Learned estimates of DFT results (not simulated directly):

Q: What does ML-r2SCAN+rVV10 give for CuNbS₃ [Cmcm]?
A: The shear modulus is 50 GPa.